Values estimated by a neural network for known or invented materials.

CaInCoGe (calcium indium cobalt germanide) [P$\bar{3}$m1]; ML-DFT-r2SCAN; bulk modulus K 61 GPa